Estimates from a network trained on simulations for real and hypothetical materials (not simulated directly):

[ML-r2SCAN] Rb5ThSc5O8 (space group C2/m, #12): predicted band gap = 0.00 eV